Predictions of a model fitted to DFT for real and hypothetical materials:

F-43m AlP(110) on Pn-3m Ag2O(110)
functional: ML-r²SCAN+rVV10
shortest nearest-neighbour distance across the interface: 1.68 Å